formula; symmetry; theory; predicted electronic band gap [eV]
Cd6Ga10Si9N26; No. 143; ML-HSE; 3.24
C24H23BrO3; P21; ML-HSE; 3.97
BaPt2In2; No. 189; ML-HSE; 0.00
BaMg2MnTe4; Cmcm; ML-HSE; 1.93
Mg6O5Te; No. 12; ML-G0W0 with spin-orbit coupling; 3.59
MnScInF6; No. 149; ML-HSE; 4.81
BaAcNpN4; No. 107; ML-HSE; 1.47
BaGa(BO3)F2; No. 176; ML-HSE; 7.27